Approximate values from a learned model for real and hypothetical materials (not first-principles results):

- GaTl2AlF8 in I-4: ML-r²SCAN+rVV10 shifted to the HSE06 gap onset of direct absorption at 10 per μm 5.8 eV
- FeMnO2 in R-3m: ML-r²SCAN+U shifted to the HSE06 gap onset of direct absorption at 10 per μm 3.2 eV
- PuLi2Cs3Cl9 in P-3m1: ML-r²SCAN+rVV10 shifted to the HSE06 gap onset of direct absorption at 10 per μm 3.5 eV
- Cs2RbCd2Cl7 in I4/mmm: ML-r²SCAN+rVV10 shifted to the HSE06 gap onset of direct absorption at 10 per μm 5.5 eV
- C6H14N4O6Zn in P-1: ML-r²SCAN+rVV10 shifted to the HSE06 gap onset of direct absorption at 10 per μm 6.6 eV
- Ca3Mg2As6Pb3S2O26 in P2_1: ML-r²SCAN shifted to the HSE06 gap + SOC onset of direct absorption at 10 per μm 5.4 eV
- Hg3LaP3 in R-3: ML-r²SCAN shifted to the HSE06 gap onset of direct absorption at 10 per μm 1.8 eV
- Sn3Ca11Li4As14 in P-1: ML-r²SCAN shifted to the HSE06 gap onset of direct absorption at 10 per μm 2.0 eV
- Ce2S2BrF in Pmm2: ML-r²SCAN shifted to the HSE06 gap + SOC onset of direct absorption at 10 per μm 4.3 eV
- C11H9IO4 in P2_1: ML-r²SCAN+rVV10 shifted to the HSE06 gap onset of direct absorption at 10 per μm 4.1 eV
- FeBaS3 in Pmc2_1: ML-r²SCAN shifted to the HSE06 gap onset of direct absorption at 10 per μm 1.8 eV
- SnSr2Se4 in P2_1/m: ML-r²SCAN+rVV10 shifted to the HSE06 gap onset of direct absorption at 10 per μm 3.0 eV
- AgHgPS4 in I-4: ML-r²SCAN shifted to the HSE06 gap onset of direct absorption at 10 per μm 3.3 eV
- HfRb2Br4F2 in C2/m: ML-r²SCAN+rVV10 shifted to the HSE06 gap onset of direct absorption at 10 per μm 5.1 eV
- PaLiCl6 in C2/m: ML-r²SCAN+rVV10 shifted to the HSE06 gap onset of direct absorption at 10 per μm 4.5 eV
- Ca2GeAsF8 in P-1: ML-r²SCAN shifted to the HSE06 gap onset of direct absorption at 10 per μm 4.1 eV